Estimates, from a fitted model

# ML-estimated Debye temperature [K]; ML-estimated melting point [K]
Ca0.99Mn0.01Ga4O7 is 410, 1946
Ba4P2W3O15 is 320, 1750
EuAg2Ga9 is 240, 766
TmCo0.03Ni0.97Sb is 330, 1767
ErS2 is 310, 1843
SiNiAs is 400, 1162
SiPdGe is 300, 989
LaNiGe2 is 350, 1596